Estimates, from a fitted model

# ML-estimated bulk modulus [gigapascals]; ML-estimated atomic volume [Å³ per atom]; ML-estimated highest optical phonon frequency [meV]; ML-estimated coefficient of thermal expansion [10⁻⁶/K]
Co4Si2O7(OH)2 101 10.5 265 9
LiZnSbO4 123 10.9 91.5 12
CeCu2Sn2 79 21 27.3 15
Nb1.05Fe1.95 223 13.2 44.0 9
Ca9LaSb4As3 44.5 29 28.7 15
Al0.98Bi0.02 75 17.2 40.0 21
ZrCrN 205 12.4 68.2 8
Cd2OsS6 62 20 52.4 10
Hf(WS4)2 24.9 25 65.2 7.0
Zn8Cu2.5Ni2.5 122 13.1 33.4 17
LiScFe4O8 165 10.8 90.4 10
Li2Hf2SnO7 136 11.3 94.2 10
PtC (platinum carbide) 234 11.7 124 9
Ca3Fe2N4 95 14.8 95.6 13
Sb2N 47.5 22 58.6 13
Hf3SiC2 197 14.3 80.2 7.7
As5Se8 18.3 26 33.9 24
CrSCl (chromium sulfide chloride) 20.0 20 48.7 18
Ba0.92Ni4Sb9.9Sn2.1 77 24 27.3 13
NbHfInRu 165 18.0 28.1 9
Pd4SiN4 191 11.8 110 6.9
Co2AlN (P63/mmc) 211 10.0 74.0 11
SrZnMo3O8 (P63mc) 154 11.8 103 9
Y2Mo2Se2S5 63 21 51.2 10
AgCdF3 72 14.2 51.7 18
In3V 75 21 26.9 15
ZnBrF 32.4 19.9 50.4 20
Na3YbGe3O9 77 13.5 110 10
BaRu0.72Fe0.28O3 123 13.5 88.6 12
AlH3SeCl10 8.5 24 181 33
Li12Dy2SiB6O20 84 9.8 173 13
Fe0.9Co0.1Si 193 11.4 56.3 11